Q: What does ML-r2SCAN with HSE06 band edges give for P_i in Zn3(PS4)2 (P21/c) (remark: further charges may be stable)?
A: The transition level above valence band (+1/0) is 1.54 eV.

Q: What does ML-r2SCAN give for TiV2Cu (P4mm)?
A: The bulk modulus is 130 GPa.

Q: What does ML-r2SCAN with HSE06's shift give for amorphous Pb63Ba24Ge13 oxide (remark: a learned potential made the glass; this method failed a lab check)?
A: The predicted Tauc gap is 2.67 eV.

Task: estimate the ML-r2SCAN+rVV10 result for amorphous Si0.95P0.05O1.233N0.528 (remark: a learned potential made the glass).
Answer: Young's modulus 115 GPa

Task: estimate the ML-r2SCAN+rVV10 result for Na2Zr(OH)6 (P4/mmm).
Answer: electron effective mass 0.77 m_e

Q: What does an ML model of the study of a defect (r2SCAN+rVV10, against HSE06's band edges) give for interstitial H in TlRhGeSeS3 (I-42d) (remark: further charges may be stable)?
A: The defect's formation energy in mid-gap, under the growth that favours it is 1.32 eV.

Task: estimate the ML model of a dielectric-dependent hybrid+SOC result for β-Ga2O3/β-Al0.5In0.5GaO3 on β-Al0.75In0.25GaO3(001) (remark: this method failed a lab check).
Answer: electron barrier from the first layer into the second -0.03 eV

Q: What does ML-r2SCAN give for amorphous SiO2/HfO2 with an oxide layer of 75% La and 25% Lu (remark: a learned potential made the glass; this method failed a lab check; the HfO2 is largely crystalline)?
A: The threshold shift is -0.544 V.

Task: estimate the ML-HSE06 result for V_Li in Li2BeSnSe4 (I-4) (remark: further charges may be stable).
Answer: transition level above valence band (0/-1) 0.51 eV

Task: estimate the ML-r2SCAN result for HfTiON2 (I4mm).
Answer: electron effective mass 0.44 m_e

Q: What does ML-r2SCAN+rVV10 give for the (100) surface of Bi2CdTeO6 (P21/c)?
A: The surface energy is 0.52 J/m2.

Q: What does ML-HSE06 give for AcInSeO6 (P-31c)?
A: The predicted band gap is 4.21 eV.

Task: estimate the ML-r2SCAN+rVV10 result for R3c LiNbO3(11-20) on C2/m Zn2V2O7(111) (remark: this method failed a lab check).
Answer: work of separation 1.55 J/m²

Q: What does ML-r2SCAN+rVV10 give for ordered BaSe0.5S0.5 (Pmmn)?
A: The electron effective mass is 0.45 m_e.

Task: estimate the ML-r2SCAN result for BaW2O4(PO4)2 (P21/c).
Answer: electronic permittivity 3.34

Q: What does ML-r2SCAN give for Al2O3 with a La3Ti overlayer (remark: a learned potential made the glass; this method failed a lab check)?
A: The effective work function is 3.39 eV.

Task: estimate the ML-r2SCAN result for CaNi(SO4)2 (C2/m).
Answer: electronic permittivity 2.80

Task: estimate the ML-HSE06 result for Si16H10O5 (Pc).
Answer: predicted band gap 2.28 eV

Q: What does ML-r2SCAN+U give for a (100)-oriented YAgCr2O8 surface (I-4m2) (from the bulk band edges)?
A: The ionization potential is 6.95 eV.

Task: estimate the ML-HSE06+SOC result for the GaAs1−xSbx (x = 0.625)/InxAl1−xAs (x = 0.25) interface grown on InSb(110) (remark: this method failed a lab check).
Answer: electron barrier from the first layer into the second 0.33 eV

Q: What does ML-r2SCAN give for amorphous 75.3TiO2·17.2SiO2·7.5In2O3 (remark: a learned potential made the glass)?
A: The static dielectric constant is 21.0.

Q: What does ML-r2SCAN give for InRuIrRh (F-43m)?
A: The formation energy is 0.00 eV/atom.

Task: estimate the ML-r2SCAN result for Zr3Mo2O12 (Pbcn) (remark: without LO-TO splitting).
Answer: highest zone-center phonon 1004 cm-1

Q: What does ML-r2SCAN give for the (101) surface of MgTi8Nb4In4Pd3 (C2/m)?
A: The adsorption energy of O by r2SCAN is -3.19 eV.